Machine-learning estimates (not calculations):

| formula | space group | theory | width of the energy range where the principal components of Re ε differ in sign [eV] |
|---|---|---|---|
| Nb5W2 | I4/mmm | ML-r²SCAN | 0.000 |
| PTi6Bi | P4/mmm, #123 | ML-r²SCAN | 0.000 |